{"compound": "a-SnGeTeS (atomic ratio Sn:Ge:Te:S = 9:36:18:37)", "method": "ML-r²SCAN+rVV10", "remark": "a learned potential made the glass", "formation energy [eV/atom]": -0.2}